Learned estimates of DFT results for possibly hypothetical materials:

When the (10-10) surface of Ti4Tl12Ni2Sb5 in P63/mmc is calculated with ML-BEEF-vdW, on RPBE's structures, the adsorption energy of Cl by BEEF-vdW is -1.69 eV.